Properties predicted by machine learning for known or invented materials:

With ML-HSE, we obtain for magnesium vanadium oxide (MgV2O4) (Cm) an electronic permittivity of 4.26.

With ML-r²SCAN, we obtain for mercury zinc sulfide (HgZn4S5) (I-4) an electronic permittivity by r2SCAN of 5.95.

Calculations on rubidium iridium oxide (RbIrO4) (C2/c) with ML-r²SCAN yield an electronic permittivity by r2SCAN of 3.98.

Calculations on Hg2SiS4 (I-4) with ML-HSE06, on the structure from r2SCANh yield an electronic permittivity in HSE06 of 6.31.

With ML-r²SCAN, we obtain for tantalum nickel sulfide (Ta2Ni3S8) (Pbam) an electronic permittivity of 12.9.

With ML-HSE, we obtain for strontium zinc molybdenum nitride (SrZn2MoN4) (P3_121) an electronic permittivity of 6.06.

Calculations on Ga4Cr2Y3La3O24 (I2_12_12_1) with ML-r2SCAN+U and HSE06 yield an electronic permittivity of 4.32.

Calculations on Ba3CoRu2O9 (Cmcm) with ML-r2SCAN+U+rVV10 and HSE06 yield an electronic permittivity of 5.55.

With ML-r²SCAN, we obtain for Na2GeOS2 (Cmc21) an electronic permittivity of 3.42.

Calculations on silver titanium oxide (Ag2TiO3) (C2/c) with ML-HSE yield an electronic permittivity of 5.26.

Calculations on lutetium chromium oxide (LuCrO4) (I4_122) with ML-r2SCAN+U and HSE06 yield an electronic permittivity of 4.31.

Calculations on W2Mn2CaSr3O12 (P1) with ML-r2SCAN+U and HSE06 yield an electronic permittivity of 4.32.